Estimates for ideal, clean interfaces

ML-predicted r2SCAN+rVV10 gives the Pm3̄m ThRh₃ (111)/Pm3̄m TiRu (100) interface a work of interfacial separation of 4.4 J/m2.

ML-predicted r2SCAN+rVV10 predicts that the Fm3̄m Co (100)/Pm3̄m BaMoO₃ (100) interface has a work of interfacial separation of 2.77 J/m2.